Estimates, from a fitted model

# ML-estimated volume per atom [Å³]; ML-estimated Young modulus [GPa]; ML-estimated formation enthalpy [eV atom⁻¹]
SrTi₂H₈C₂N₂O₆ | 9.83 58 -1.45
LiZnGaF₆ | 10.88 90 -2.94
SmRbGe₂ [#62] | 29.1 51 -0.57
LiPF₇ | 11.39 31 -2.86
Ca₇P₆H₄O₂₄ | 11.84 90 -2.86
MgP4O6Br10 | 26.1 17 -1.42
CoSbSe₂I | 25.9 40 -0.31
BaSeCNCl | 24.1 28 -1.20
Zr₀.₉₈Fe₀.₀₂P₂ | 16.57 210 -1.08
ScIn2.85Zn0.15 | 22.3 72 -0.42
NaB0.97Sc0.03Si2O6 | 11.16 130 -2.96
KH₉Se₅ | 18.64 12 -0.24
MnAlRh [#62] | 14.21 180 -0.62
Y₀.₉Tm₀.₁Al₃B₄O₁₂ [#155] | 9.00 230 -3.17
HgZrN₅Li₂ [#14] | 12.09 130 -0.44
CaGaAg | 22.1 65 -0.40
Lu₁.₇O₇Si₂Y₀.₃ | 12.51 190 -3.56
Ce₂TeF₄ | 17.91 90 -3.81
LiZnAg₂PO₅ [#29] | 12.24 67 -1.73
KNaEuNbO₅ | 14.78 100 -2.87
CoP2Te4O8F12 | 14.49 41 -2.11
Fe₂H₇B₇N₂ICl | 12.01 41 -0.43
KLaH₂Se₂O₉ [#152] | 14.31 49 -1.69
K₂Ga₁₂Se₁₉ | 25.8 47 -0.87
NaAlV₂O₇ | 12.36 100 -2.60
Ba13Gd8Zn4Mn4O37 | 14.80 150 -2.98
YCrIrS6 | 18.53 110 -1.04
NaMgBWO₆ | 10.79 140 -2.54
Ca₀.₂CuH₂Pb₁.₈I₃O₂ | 23.1 26 -0.90
ZnH₂ | 11.14 39 0.04
Sr₅Bi₈Mn₄O₂₁ | 15.70 90 -1.96
TiCo₁₅Ni₄Pt₂ | 11.75 210 -0.10